Sr3Au4In4 (Immm)
functional: ML-r2SCAN
free-carrier plasma energy without interband screening: 4.1 eV

SrAlSi5O2N7 (P1)
functional: ML-r2SCAN+rVV10
density of states effective mass for electrons: 0.4 m0